Surrogate-model predictions

Within estimated r²SCAN+rVV10, the Zr(0001) [P6_3/mmc]/LaFeO3(110) [Pnma] interface (remark: this method failed a lab check: work of separation) is found to have an ideal work of separation (W_sep) of 3.2 J/m2.

the LaRh(010) [Cmcm]/Ba2ZnN2(001) [I4/mmm] interface was studied in estimated r²SCAN+rVV10 (remark: this method failed a lab check: work of separation), where its ideal work of separation (W_sep) equals 1.9 J/m2.

Within estimated r²SCAN+rVV10, P63/mmc Ti2GaN(0001) on Fm-3m SrF2(111) (remark: this method failed a lab check: work of separation) is found to have an ideal work of separation (W_sep) of 0.6 J/m2.

Within estimated r²SCAN+rVV10, the Cu2SiSe3(010) [Cc]/SnO2(110) [P4_2/mnm] interface is found to have an ideal work of separation (W_sep) of 1 J/m2.

Within estimated r²SCAN+rVV10, the CrO2(100) [P4_2/mnm]/Ag2GeS3(100) [Cmc2_1] interface (remark: this method failed a lab check: work of separation) is found to have an ideal work of separation (W_sep) of 0.6 J/m2.

Within estimated r²SCAN+rVV10, the HfRu(100) [Pm-3m]/Ta3B2(100) [P4/mbm] interface is found to have an ideal work of separation (W_sep) of 6.3 J/m2.

the La3TaO7(100) [Cmcm]/AlP(100) [F-43m] interface was studied in estimated r²SCAN+rVV10, where its ideal work of separation (W_sep) equals 1.9 J/m2.

Within estimated r²SCAN+rVV10, Nb2C(01−12) covered by Tl(0001) (remark: this method has passed no lab check, and failed one on pairs that react) is found to have a separation work of 1.9 J/m2.

Within estimated r²SCAN+rVV10, the Ta5N6(10-10) [P6_3/mcm]/Ga2O3(01-12) [R-3c] interface (remark: this method failed a lab check: work of separation) is found to have an ideal work of separation (W_sep) of 3.1 J/m2.

the VB2(10-11) [P6/mmm]/Ni3Sn4(001) [C2/m] interface was studied in estimated r²SCAN+rVV10, where its ideal work of separation (W_sep) equals 2.2 J/m2.

Within estimated r²SCAN+rVV10, the RhSi(110) [P2_13]/GdScO3(001) [Pnma] interface (remark: this method failed a lab check: work of separation) is found to have an ideal work of separation (W_sep) of 1.7 J/m2.

Within estimated r²SCAN+rVV10, Ibam V6Si5(110) on I4/mmm Ba4As2O(110) (remark: this method failed a lab check: work of separation) is found to have an ideal work of separation (W_sep) of 1.2 J/m2.